ML estimates (not calculations).

Calculations on Os(0001) deposited on NiSi2(111) (fluorite structure) with ML-r2SCAN+rVV10 (remark: this method failed a lab check) yield an interface separation energy of 3.9 J/m².